Estimates, from a fitted model

# ML-estimated Debye θ [K]; ML-estimated formation enthalpy [eV/atom]; ML-estimated atomic volume [Å³]
Ca₃Fe₄Ge₄ | 330 -0.39 18.30
Na2Cr3As3 | 250 -0.39 18.83
Be₃Bi₂Si₆O₁₈ | 510 -2.75 12.33
Mo2V3.62Si0.38 | 460 -0.20 14.15
HfSnPt2 | 190 -0.96 17.68
Na₂TaCuSe₄ | 140 -0.92 27.6
orthorhombic DyNiSn₂ (Amm2, No. 38) | 250 -0.63 21.2
Pb2Re2O7 | 330 -1.53 13.45
orthorhombic Cr₃Hg (Cmcm, No. 63) | 330 0.17 14.50
ScSiIr | 390 -1.16 15.73
Ba3TiNiO6 | 350 -2.88 15.13
PrNiP₂ | 390 -1.11 17.88
monoclinic MnNi₂Se₄ (C2/m, No. 12) | 260 -0.44 17.86
La₂P₃ | 320 -1.40 24.2
Tb4IrPd | 180 -0.67 24.9
Hf₀.₉₇Zr₀.₀₃N₀.₉₇O₀.₀₁ | 430 -1.94 11.52
Be₂Ag₃Pd₃ | 300 -0.27 13.77
orthorhombic FeGe₂Tb (Immm, No. 71) | 310 -0.59 17.86
HfTaGe | 300 -0.66 18.04
DyRh₃C | 340 -0.56 14.06
CuGa3Ho | 320 -0.50 17.52
Fe3Si0.7P0.3 (Fm-3m) | 460 -0.28 11.49
Mg0.9In0.1NbTa | 270 0.01 18.95
Ru₄P₂C | 400 -0.35 12.34